Note: every value here is a machine-learned estimate of the named method's result; none was calculated or measured. Some random noise has been added.

Note that the ML-r2SCAN relaxed work of separation (cost per unit area of detaching the film, with the impurity on the more favourable face) for Pt(001) deposited over Ti at an areal density of 6.9 nm^-2 on Re-ended rhenium diboride-type ReB2(0001) (remark: not checked against measurements) is 4.3 J/m2.
ML-r2SCAN+rVV10 puts the work of separation for Ir(111) bonded to B-ended VB2(0001) (aluminium diboride structure) with 11.1 Mg atoms per square nanometre in between (remark: this method has passed no lab check, and failed one on pairs that react) at 4.1 J/m2.
Property: relaxed work of adhesion; system: the Ag(001)-on-delafossite-type PdCoO2(01-12) interface carrying 0.80 ML of B (remark: this method has passed no lab check, and failed one on pairs that react); ML-r2SCAN+rVV10 value: about 0.75 J/m2.
The ML-r2SCAN data give the relaxed separation work for an overlayer of Pb(111) on MgO(110) (rock salt structure) with O at 4.7 atoms per nm² at the buried interface (remark: not checked against measurements) as about 0.93 J/m².
Entry for the Ag(001)/polar orthorhombic hafnia-type HfO2(210) interface with 7.0e14 atoms/cm² of Al (remark: this method failed a lab check: a work of adhesion's change between two substrates): ML-r2SCAN+rVV10 relaxed adhesion energy (work per area to split the interface, minimized over which surface keeps the impurity) = 1.9 J/m2.
The table lists the ML-r2SCAN relaxed separation work for TiN(001)/RuSi(110) (caesium chloride structure) with Al at 0.29 monolayer coverage between film and substrate (remark: not checked against measurements) as 1.18 J/m².
For an interface holding 7.2 atoms/nm² of F between RuAl(110) and CaF2(110) (fluorite structure) (remark: not checked against measurements), the relaxed separation work (lower of the values for leaving the impurity on the film or on the substrate) expected from ML-r2SCAN is 0.8 J/m2.
For NiAl(110)/WSi-ended W5Si3(110) (W5Si3 structure) with Cr at 9.0 atoms per nm² between film and substrate (remark: not checked against measurements), the interfacial work of separation expected from ML-r2SCAN is 2.7 J/m2.
Evaluating the work of separation (relaxed, with the impurity staying on whichever surface gives the lower energy) for an interface holding 1/3 ML of Ti between Cr(110) and MgO(110) (rock salt structure) (remark: not checked against measurements) with ML-r2SCAN gives about 3.0 J/m².
For the W(110)/Pd2Si(11-21) (Fe2P structure) interface with B impurities at 1.9e14 cm⁻² (remark: this method has passed no lab check, and failed one on pairs that react), the ML-r2SCAN+rVV10 relaxed adhesion energy (work per area to split the interface, minimized over which surface keeps the impurity) is 3.9 J/m2.
When the Sb(0001)/Hf-ended aluminium diboride-type HfB2(0001) interface with 0.71 ML of C (remark: not checked against measurements) is treated with ML-r2SCAN, the work of separation is 1.2 J/m2.
With exchange and correlation described by ML-r2SCAN, the relaxed work of adhesion for the Co(0001)/In2O3(01-12) (corundum structure) boundary decorated with 3/4 ML of O (remark: not checked against measurements) is about 0.34 J/m2.
